{"compound": "Bi6TeO12", "space_group": "R-3", "system": "Sn on Bi's site, in the growth that favours it most", "method": "ML-r2SCAN+rVV10 with HSE06 band edges", "remark": "further charges may be stable", "midgap formation energy [eV]": 1.58}
{"compound": "rhombohedral TlLuSe2", "space_group": "R-3m", "system": "Tl_i, at the defect's most favorable μ limit", "method": "ML-r2SCAN+rVV10 with HSE06 band edges", "remark": "further charges may be stable", "midgap formation energy [eV]": 2.26}